Machine-learning estimates, not calculations

diamond-cubic germanium, pair made of an interstitial Be atom and C at a substitutional site (Be_{i}–C_{Ge})
functional: estimated HSE06
complex binding energy (C_{Ge}× + Be_{i}× → (C_{Ge}–Be_{i})×, energy cost of separating the pair): 0.95 eV

zincblende aluminum arsenide (F-43m), Pd diffusing interstitially, net charge 0
functional: ML-predicted r2SCAN
migration barrier: 0.39 eV

C (carbon) (Fd-3m), pair made of an interstitial N atom and P at a substitutional site (N_{i}–P_{C})
functional: ML-HSE06
complex binding energy (neutral defects, energy cost of separating the pair): 3.33 eV

c-indium oxide, pair made of an interstitial N atom and a Be-on-In substitution (N_{i}–Be_{In})
functional: ML-HSE06
remark: shallow levels aren't counted
(2+/+) CTL above the VBM: 1.16 eV

beta-silicon nitride, pair made of a vacant N site and a Nb-on-Si substitution (Va_{N}–Nb_{Si})
functional: ML-estimated HSE06
remark: shallow levels aren't counted
(0/-) CTL below the CBM: 2.39 eV

baddeleyite-type hafnium oxide, pair made of a W-on-Hf substitution and an Ag-on-Hf substitution (W_{Hf}–Ag_{Hf})
functional: ML-estimated HSE06
complex binding energy (EF at midgap, energy cost of separating the pair): 1.69 eV

4H-silicon carbide (P6_3mc), migration of the Ni_{Si}–Va_{Si} pair, doubly negative
functional: surrogate r2SCAN
migration barrier: 3.4 eV

hexagonal lanthanum oxide, pair made of a S-on-O substitution and an I-on-O substitution (S_{O}–I_{O})
functional: estimated HSE06
remark: shallow levels aren't counted
(+/-) CTL above the VBM: 4.64 eV

antiferrodistortive strontium titanate, pair made of a Mo-on-Ti substitution and a La-on-Sr substitution (Mo_{Ti}–La_{Sr})
functional: estimated HSE06
remark: shallow levels aren't counted
(3+/2+) CTL above the VBM: 2.64 eV

diamond cubic silicon, pair made of Pd at a substitutional site and Pd at a substitutional site (Pd_{Si}–Pd_{Si})
functional: ML-estimated HSE06
remark: shallow levels aren't counted
(+/0) CTL above the VBM: 0.27 eV

wurtzite aluminum nitride, pair made of an O-on-N substitution and a Nb-on-Al substitution (O_{N}–Nb_{Al})
functional: surrogate HSE06
complex binding energy (Nb_{Al}× + O_{N}′ → (Nb_{Al}–O_{N})′, energy cost of separating the pair): 1.72 eV

tetragonal tin monoxide (P4/nmm), Cr diffusing interstitially, triply positive
functional: estimated HSE06
migration barrier: 0.97 eV

β-gallium oxide, pair made of a Re-on-Ga substitution and a P-on-O substitution (Re_{Ga}–P_{O})
functional: estimated HSE06
complex binding energy (neutral defects, energy cost of separating the pair): 1.87 eV

wurtzite GaN (P63mc), O on N's site next to W on Ga's site
functional: estimated HSE06
complex binding energy (EF at midgap, energy cost of separating the pair): -0.75 eV

InGaZnO4 (P2/m), Ca on In's site next to Li on Zn's site, an ordered alloy
functional: ML-predicted HSE06
complex binding energy (Ca_{In}× + Li_{Zn}• → (Ca_{In}–Li_{Zn})•, energy cost of separating the pair): 0.47 eV

rhombohedral LaAlO3 (R-3c), Ag on La's site next to Ti on Al's site
functional: estimated HSE06
complex binding energy (neutral defects, energy cost of separating the pair): 3.73 eV